ML-HSE06 hybrid DFT gives Tl3Li5Cl8 (C2) an estimated energy band gap of 4.3 eV.

ML-DD-RSH-CAM with spin-orbit coupling gives Ir3PtO8 (I-42m, tetragonal) an estimated energy band gap of 0.8 eV.

ML-HSE06 hybrid DFT gives inverse spinel copper cobaltite (Imma, orthorhombic) an estimated energy band gap of 2.3 eV.

ML-HSE06 hybrid DFT gives Ge3C3Sb2 (P-1) an estimated energy band gap of 0.0 eV.

ML-HSE06 hybrid DFT gives CsSr8CaBiPd2Se9 (Cmcm, orthorhombic) an estimated energy band gap of 0.9 eV.

ML-HSE06 hybrid DFT gives BiAuSe2 (C2/m, monoclinic) an estimated energy band gap of 0.8 eV.

ML-HSE06 hybrid DFT predicts that CaLa3Rh4O14 (R-3m, rhombohedral) has an estimated energy band gap of 0.0 eV.

ML-HSE06 hybrid DFT predicts that SrZrN2 (I41/amd, tetragonal) has an estimated energy band gap of 1.0 eV.

ML-HSE06 hybrid DFT gives LaY3Ru (Cm, monoclinic) an estimated energy band gap of 0.0 eV.

ML-HSE06 hybrid DFT gives TaVSbTe6 (P1) an estimated energy band gap of 0.0 eV.

ML-HSE06 hybrid DFT gives Li2SO4·H2O (P21) an estimated energy band gap of 7.8 eV.

ML-HSE06 hybrid DFT predicts that C14H11NO3 (R-3m, rhombohedral) has an estimated energy band gap of 3.4 eV.

ML-HSE06 hybrid DFT gives La2GeSi2 (C2/m, monoclinic) an estimated energy band gap of 0.0 eV.

ML-HSE06 hybrid DFT predicts that La2W2O7 (C2/m, monoclinic) has an estimated energy band gap of 1.1 eV.

ML-HSE06 hybrid DFT predicts that C16H14BrNO2 (P21, monoclinic) has an estimated energy band gap of 4.0 eV.

ML-DD-RSH-CAM with spin-orbit coupling predicts that BaSnV2WO11 (Cc, monoclinic) has an estimated energy band gap of 5.9 eV.

ML-HSE06 hybrid DFT predicts that CaBiO2I (I4mm) has an estimated energy band gap of 2.9 eV.

ML-HSE06 hybrid DFT gives BiEr3S6 (P21/m) (remark: 4f levels left out) an estimated energy band gap of 2.6 eV.

ML-HSE06 hybrid DFT gives Ho2ZrAlIn3Se9 (Pnma, orthorhombic) (remark: 4f levels left out) an estimated energy band gap of 1.1 eV.

ML-HSE06 hybrid DFT predicts that Sc4ZnS2 (Cmcm, orthorhombic) has an estimated energy band gap of 0.0 eV.

ML-DD-RSH-CAM with spin-orbit coupling predicts that Na3Cu5Ag2Rh5F30 (Cmmm, orthorhombic) has an estimated energy band gap of 4.9 eV.

ML-HSE06 hybrid DFT gives Cs2RuNOF5 (I4mm, tetragonal) an estimated energy band gap of 3.7 eV.

ML-HSE06 hybrid DFT gives Zn3Ta4O12F2 (R-3m, rhombohedral) an estimated energy band gap of 4.8 eV.

ML-HSE06 hybrid DFT gives In6Ga4Ni4Ag5Au6 (P4mm, tetragonal) an estimated energy band gap of 0.0 eV.